Estimates from a network trained on simulations for real and hypothetical materials (not first-principles results)

When AlN/CdxZn1−xO (x = 0.25) grown on GaN(0001) is calculated with ML-HSE06 + SOC (remark: this method failed a lab check), the electron barrier from the first layer into the second is -1.58 eV.
When Co45P36Ca15Fe4 metallic glass is calculated with ML-DFT (r2SCAN) (remark: a learned potential made the glass), the density is 5.32 g/cm³.
We ran ML-r2SCAN+rVV10 on C12H9GdN2O8 (Aea2) and found that its shear modulus is 12.2 GPa.
We ran ML-r2SCAN+rVV10 with HSE06 band edges on Cu3Au(111) on top of LiF(001) and found that its electron barrier is 6.42 eV.